ML-r²SCAN predicts that NbRh3 (Cmcm) has a B0 of 271 GPa.